Surrogate-model predictions

crystal & method & remark & result \\
\hline
hexagonal Ho(0001) grown on C49 ZrSi₂(001) & ML-r2SCAN+rVV10 & - & work of separation per unit area 3 J m-2 \\
cubic PtP₂(110) grown on cubic SrF₂(110) & ML-r2SCAN+rVV10 & - & work of separation per unit area 0.6 J m-2 \\
cubic ScPd₃(110) grown on orthorhombic Pd₃B(001) & ML-r2SCAN+rVV10 & - & work of separation per unit area 3.1 J m-2 \\
cubic CoSi(111) grown on rhombohedral RbHoO₂(0001) & ML-r2SCAN+rVV10 & this method failed a lab check: work of separation & work of separation per unit area 0.6 J m-2 \\
hexagonal VP(10-10) grown on K2NiF4-type Ba₂ZrS₄(001) & ML-r2SCAN+rVV10 & this method failed a lab check: work of separation & work of separation per unit area 0.5 J m-2 \\
cubic Laves phase YPt₂(110) grown on cubic CoSi₂(110) & ML-r2SCAN+rVV10 & - & work of separation per unit area 3.5 J m-2 \\
hexagonal Ti₂GaC(0001) grown on monoclinic As₂Te₃(100) & ML-r2SCAN+rVV10 & this method failed a lab check: work of separation & work of separation per unit area 3.3 J m-2 \\
orthorhombic Ir₂Si(100) grown on hexagonal NiAs(10-10) & ML-r2SCAN+rVV10 & - & work of separation per unit area 3.1 J m-2 \\
hexagonal YCu₅(10-10) grown on orthorhombic In₄Se₃(100) & ML-r2SCAN+rVV10 & this method failed a lab check: work of separation & work of separation per unit area 2.2 J m-2 \\
I4/mcm Mo5Si3(110) on R-3m Sb(01-15) & ML-r2SCAN+rVV10 & - & work of separation per unit area 2.3 J m-2 \\
rhombohedral Bi(0001) grown on orthorhombic ZrTe₅(010) & ML-r2SCAN+rVV10 & - & work of separation per unit area 0.3 J m-2 \\
hexagonal Ru(10-10) grown on orthorhombic HfSi(210) & ML-r2SCAN+rVV10 & - & work of separation per unit area 4.3 J m-2 \\
L12 TmIn₃(110) grown on tetragonal Mo₃B₂(100) & ML-r2SCAN+rVV10 & - & work of separation per unit area 3.2 J m-2 \\
Pt(001) on Ti-ended Ti2AlN(0001) (211 MAX structure) & ML-r2SCAN+rVV10 & this method has passed no lab check, and failed one on pairs that react & interface separation energy 6.7 J m-2 \\
cubic LaRu₂(111) grown on L12 Ni₃Si(111) & ML-r2SCAN+rVV10 & - & work of separation per unit area 2.9 J m-2 \\
CuPd(110) bonded to C49-type TiSi₂(010) & ML-r2SCAN+rVV10 & this method has passed no lab check, and failed one on pairs that react & interface separation energy 3.7 J m-2 \\